ML estimates for possibly hypothetical materials (not first-principles results)

[ML-r²SCAN] amorphous Ge41P14Sb10Se35 (remark: a learned potential made the glass): low-frequency dielectric constant = 22.4
[ML-r²SCAN] amorphous Te47Mn28W25 oxide (remark: a learned potential made the glass): low-frequency dielectric constant = 19.1
[ML-r²SCAN] amorphous Zr₀.₆W₀.₂₆Ge₀.₁₄Ox (remark: a learned potential made the glass): low-frequency dielectric constant = 16.0
[ML-r²SCAN] amorphous As24Sn21Se55 (remark: a learned potential made the glass): low-frequency dielectric constant = 20.2
[ML-r²SCAN] amorphous Zr61Ca39 oxide (remark: a learned potential made the glass): low-frequency dielectric constant = 19.2
[ML-r²SCAN] amorphous silicon aluminum oxynitride (Si₀.₆Al₀.₄O₁.₀₁₅N₀.₅₂₃) (remark: a learned potential made the glass): low-frequency dielectric constant = 7.17
[ML-r²SCAN] amorphous Ta43La42Zr15 oxide (remark: a learned potential made the glass): low-frequency dielectric constant = 21.8
[ML-r²SCAN] amorphous Y₀.₈₁P₀.₁₉Ox (remark: a learned potential made the glass): low-frequency dielectric constant = 15.4
[ML-r²SCAN] amorphous Sn₀.₅₂Zn₀.₄₂Bi₀.₀₆Ox (remark: a learned potential made the glass): low-frequency dielectric constant = 15.4
[ML-r²SCAN] amorphous As23Sb11Ge13Se53 (remark: a learned potential made the glass): low-frequency dielectric constant = 13.0
[ML-r²SCAN] amorphous S₀.₃₃Se₀.₂₆As₀.₂₃La₀.₁₈ (remark: a learned potential made the glass): low-frequency dielectric constant = 16.6
[ML-r²SCAN] amorphous Hf₀.₄₃Ta₀.₃₈Ti₀.₁₉Ox (remark: a learned potential made the glass): low-frequency dielectric constant = 20.0
[ML-r²SCAN] amorphous Ta37Bi27La23Si13 oxide (remark: a learned potential made the glass): low-frequency dielectric constant = 20.4
[ML-r²SCAN] amorphous ZrTiSiOx (Zr:Ti:Si = 42:37:21) (remark: a learned potential made the glass): low-frequency dielectric constant = 18.5
[ML-r²SCAN] amorphous silicon magnesium boron calcium oxynitride (Si₀.₅₄Mg₀.₂₇B₀.₁Ca₀.₀₉O₁.₁₅₆N₀.₂₈₉) (remark: a learned potential made the glass): low-frequency dielectric constant = 7.32
[ML-r²SCAN] amorphous silicon boron oxynitride (Si₀.₅₄B₀.₄₆O₀.₈₈₅N₀.₅₉) (remark: a learned potential made the glass): low-frequency dielectric constant = 4.77
[ML-r²SCAN] amorphous Si₀.₅₃Pb₀.₄₇Ox (remark: a learned potential made the glass): low-frequency dielectric constant = 11.5
[ML-r²SCAN] amorphous LaAlScOx (La:Al:Sc = 53:30:17) (remark: a learned potential made the glass): low-frequency dielectric constant = 19.9
[ML-r²SCAN] amorphous La₀.₆₄Zr₀.₃₁Si₀.₀₅Ox (remark: a learned potential made the glass): low-frequency dielectric constant = 24.5
[ML-r²SCAN] amorphous Ti₀.₅₇Al₀.₄₃Ox (remark: a learned potential made the glass): low-frequency dielectric constant = 19.2
[ML-r²SCAN] amorphous ZrTiOx (Zr:Ti = 68:32) (remark: a learned potential made the glass): low-frequency dielectric constant = 25.5
[ML-r²SCAN] amorphous As21Ge23Se51Te5 (remark: a learned potential made the glass): low-frequency dielectric constant = 11.0
[ML-r²SCAN] amorphous Sn43Zn24As20Si13 oxide (remark: a learned potential made the glass): low-frequency dielectric constant = 11.6
[ML-r²SCAN] amorphous aluminum hafnium oxynitride (Al₀.₆₁Hf₀.₃₉O₁.₄₃N₀.₁₇₇) (remark: a learned potential made the glass): low-frequency dielectric constant = 13.3
[ML-r²SCAN] amorphous P₀.₇₅Hf₀.₂₅Ox (remark: a learned potential made the glass): low-frequency dielectric constant = 6.31
[ML-r²SCAN] glassy SiAlON (24 at.% Si, 13.5 at.% Al, 51.3 at.% O and 11.3 at.% N) (remark: a learned potential made the glass): low-frequency dielectric constant = 6.04
[ML-r²SCAN] amorphous As₀.₃₈Se₀.₃₂Ge₀.₃ (remark: a learned potential made the glass): low-frequency dielectric constant = 15.2
[ML-r²SCAN] amorphous Ga17S31Te25Se27 (remark: a learned potential made the glass): low-frequency dielectric constant = 17.7
[ML-r²SCAN] amorphous W₀.₇Nb₀.₂₅Ba₀.₀₅Ox (remark: a learned potential made the glass): low-frequency dielectric constant = 12.8
[ML-r²SCAN] amorphous zinc gallium indium oxide (Ga/(Zn+Ga+In) = 0.42, In/(Zn+Ga+In) = 0.09) (remark: a learned potential made the glass): low-frequency dielectric constant = 12.5
[ML-r²SCAN] amorphous SiHfOx (Si:Hf = 62:38) (remark: a learned potential made the glass): low-frequency dielectric constant = 7.31
[ML-r²SCAN] amorphous Mg₀.₃₁C₀.₂₆Ti₀.₂₄Si₀.₁₉ (mass density 2.329 g cm⁻³) (remark: a learned potential made the glass): low-frequency dielectric constant = 16.1